compound & symmetry & system & functional & remark & result \\
\hline
RbCs$_{2}$TeF & Imma, #74 & - & ML-r2SCAN+U & - & predicted E$_{g}$ 2.50 eV \\
non-crystalline Pb-Ti-O (cation ratio Pb:Ti = 61:39) & - & - & ML-r2SCAN+rVV10 & a learned potential made the glass & per-atom formation energy -2.25 eV/atom \\
non-crystalline (Si$_{0.74}$Zr$_{0.26}$)O$_{2}$ & - & - & ML-r2SCAN+rVV10 & a learned potential made the glass & per-atom formation energy -3.12 eV/atom \\
(10-14) V$_{2}$ScGeN$_{2}$ surface & R-3m, #166 & - & ML-RPBE & - & E$_{ads}$(O) from RPBE -1.06 eV \\
CdCu$_{2}$GeTe$_{3}$S & Cm, #8 & Cd vacancy & ML-HSE06 & further charges may be stable & (−/0) thermodynamic transition level above the valence band edge 0.04 eV \\
SnMgTlCsO$_{4}$ & R3, #146 & - & ML-HSE06 & - & high-frequency dielectric constant 3.46 \\
a-SiO$_{2}$/(Ac,Sc)O$_{x}$/a-HfO$_{2}$ (Ac:Sc = 75:25 in the interlayer) & - & - & ML-r²SCAN & a learned potential made the glass; this method failed a lab check; the HfO2 is largely crystalline & threshold voltage shift -0.518 V \\
IrSi/AlSb(001) Schottky junction & - & - & ML-r²SCAN & - & areal energy density of the interface 0.86 J/m2 \\
V(110) on top of Li-terminated γ-LiAlO2-structured LiAlO$_{2}$(101) & - & - & ML-r2SCAN+rVV10 & this method failed a lab check & ideal work of separation 1.29 J/m2 \\
Al$_{4}$Fe$_{3}$Pd$_{4}$Sn$_{4}$ intermetallic & P-43m, #215 & - & ML-r²SCAN & - & B$_{0}$ 113 GPa \\
non-crystalline La-Sr-Hf-Zr-O (cation ratio La:Sr:Hf:Zr = 38:24:19:19) & - & - & ML-r2SCAN+rVV10 & a learned potential made the glass & ρ 6.19 g/cm³ \\
Rb$_{10}$Hg$_{3}$Au$_{5}$O$_{8}$ (rubidium mercury gold oxide) & Pmm2, #25 & - & ML-r²SCAN & - & modulus of rigidity 11.4 GPa \\